a-Si–Ca–B–O–N (31.4 at.% Si, 7.9 at.% Ca, 2.5 at.% B, 25.6 at.% O and 32.6 at.% N)
functional: ML-r²SCAN+rVV10
remark: a learned potential made the glass
modulus of elasticity: 133 GPa

TlGaO<sub>3</sub> [Pnma, #62]
functional: ML-r²SCAN+U
average electron effective mass: 0.166 m0

Sr<sub>2</sub>TiGe<sub>2</sub>O<sub>8</sub> [P4bm, #100]
functional: ML-r²SCAN
static k value: 13.0

a-Si<sub>18.5</sub>La<sub>9.8</sub>Al<sub>8</sub>O<sub>63.7</sub>
functional: ML-r²SCAN
remark: a learned potential made the glass
energy of formation (E<sub>form</sub>): -3.20 eV/atom

a-Ti<sub>27.3</sub>Ge<sub>6</sub>O<sub>66.7</sub>
functional: ML-r²SCAN+rVV10
remark: a learned potential made the glass
mass density (ρ): 3.95 g/cm3

Ba8Y6Co4Hg2Ge2Sb3 [P4/mmm]
functional: ML-r²SCAN
compression modulus: 39.7 GPa

Li<sub>6</sub>Gd(BO<sub>3</sub>)<sub>3</sub> [P2<sub>1</sub>/c, #14]
functional: ML-r²SCAN
estimated energy gap: 4.83 eV

GaAs<sub>1−x</sub>P<sub>x</sub> (x = 0.875)–In<sub>x</sub>Al<sub>1−x</sub>As (x = 0.4375) heterointerface on InAs(110)
functional: ML-HSE06 + SOC
remark: this method failed a lab check
conduction band offset E<sub>c</sub>(In<sub>0.4375</sub>Al<sub>0.5625</sub>As) − E<sub>c</sub>(GaAs<sub>0.125</sub>P<sub>0.875</sub>): 0.38 eV

B4AsP3 [Pmn21]
functional: ML-r²SCAN+rVV10
heat of formation: -0.35 eV/atom

Ga<sub>4</sub>SnSb<sub>2</sub>Te [I-42m, #121]
functional: ML-r²SCAN
remark: without LO-TO splitting
top zone-centre optical mode: 238 cm⁻¹

CuNb<sub>3</sub>O<sub>2</sub>Cl<sub>7</sub> [C2/c, #15]
functional: ML-r²SCAN+U
heat of formation: -1.73 eV/atom

Ba<sub>4</sub>MgS<sub>5</sub> [I4/m, #87]
functional: ML-r²SCAN
remark: without LO-TO splitting
top zone-centre optical mode: 274 cm⁻¹

a-SiO<sub>2</sub>/(Ho,Ra)O<sub>x</sub>/a-HfO<sub>2</sub> (Ho:Ra = 75:25 in the interlayer)
functional: ML-r²SCAN
remark: a learned potential made the glass; this method failed a lab check; the HfO2 is largely crystalline
V<sub>th</sub> shift: -0.566 V

Mg<sub>3</sub>Si<sub>9</sub>B<sub>36</sub>Ba [R3m, #160], at 300 K
functional: ML-r²SCAN
isotope-pure lattice thermal conductivity (LTC): 5.7 W/(m K)

Y<sub>2</sub>TeSe<sub>2</sub> [Immm, #71]
functional: ML-HSE06
estimated energy gap: 2.08 eV

a-Ti<sub>0.9</sub>Zr<sub>0.1</sub>O<sub>1.71</sub>N<sub>0.19</sub>/ML MoS<sub>2</sub> heterojunction
functional: ML-r²SCAN with hybrid band edges
remark: a learned potential made the glass; this method failed a lab check
electron tunneling barrier: 0.43 eV

K2Ir3Ge3 [Cmcm], K and Ir on each other's sites, charge: 0
functional: ML-r²SCAN
energy required to interchange two atoms on nearby lattice sites: 3.31 eV

(001)-oriented C<sub>14</sub>H<sub>9</sub>Cu<sub>2</sub>N<sub>5</sub>S<sub>2</sub> surface [P2<sub>1</sub>, #4]
functional: ML-r²SCAN+rVV10
ionization potential (IP): 4.42 eV

crystalline V<sub>3</sub>WN<sub>4</sub> on top of a-Al<sub>2</sub>O<sub>3</sub>, with 2 O/nm² at the interface
functional: ML-r²SCAN
remark: a learned potential made the glass; this method failed a lab check
eWF: 4.45 eV

CuZn(110) on Pt2Si(112) (ThH2 structure)
functional: ML-r²SCAN+rVV10
remark: this method failed a lab check
interfacial cleavage energy: 2.97 J m⁻²

(102)-oriented Sr<sub>2</sub>TiSnO<sub>6</sub> surface [P2<sub>1</sub>2<sub>1</sub>2, #18]
functional: ML-r²SCAN+rVV10
ionization potential (IP): 5.68 eV

ordered Mg<sub>0.75</sub>Zn<sub>0.25</sub>O [P4/mmm, #123], Mn<sub>Mg</sub>
functional: ML-r²SCAN with HSE06 band edges
remark: further charges may be stable
E(1+/0) - E<sub>VBM</sub>: 2.17 eV

cubic HfN (100)/cubic SrS (100) stack
functional: ML-r²SCAN+rVV10
remark: this method failed a lab check
work of separation (WoS): 0.71 J m⁻²

tetragonal Ba<sub>3</sub>In<sub>2</sub>O<sub>6</sub> (001) on an orthorhombic YAlO<sub>3</sub> (100) substrate, lattice match 2
functional: ML-r²SCAN+rVV10 with HSE06 band edges
valence band offset E<sub>v</sub>(Ba<sub>3</sub>In<sub>2</sub>O<sub>6</sub>) − E<sub>v</sub>(YAlO<sub>3</sub>): 1.08 eV

TiV<sub>5</sub>Mn<sub>4</sub> [P4/mmm, #123]
functional: ML-r²SCAN
plasma frequency: 3.64 eV

a-Si–La–O–N (35.8 at.% Si, 3.1 at.% La, 30.5 at.% O and 30.5 at.% N)
functional: ML-r²SCAN
remark: a learned potential made the glass
total dielectric constant (electronic + ionic): 7.9

a-CSe (atomic ratio C:Se = 8:92, ρ = 2.317 g/cm³)
functional: ML-r²SCAN+rVV10
remark: a learned potential made the glass
modulus of elasticity: 18.0 GPa

BaCaMg<sub>10</sub>N<sub>8</sub> [Fmmm, #69]
functional: ML-r²SCAN
shear modulus μ: 63 GPa

a-Zn<sub>22.7</sub>Sn<sub>16</sub>Ba<sub>3.4</sub>O<sub>58</sub>
functional: ML-r²SCAN+rVV10
remark: a learned potential made the glass
formation energy relative to the pure elements: -1.76 eV/atom

(120)-oriented Ga<sub>7</sub>Se<sub>10</sub> surface [Pca2<sub>1</sub>, #29]
functional: ML-r²SCAN
γ<sub>surf</sub>: 0.38 J m⁻²

Y<sub>5</sub>Ge<sub>3</sub>/4H-SiC (0001) Schottky junction
functional: ML-r²SCAN
interfacial energy γ: 1.56 J m⁻²

(100)-oriented TaSe<sub>2</sub> surface [Ama2, #40]
functional: ML-r²SCAN
work function φ: 5.51 eV